# Machine-learning estimates for materials that may not exist

ML-DFT-r2SCAN run on Ba2Lu2Zn4O9 [I4mm] finished: ionic permittivity = 15.0
ML-DFT-r2SCAN run on tetragonal ordered MgSe0.2S0.8 [I4/mmm] finished: ionic permittivity = 10.0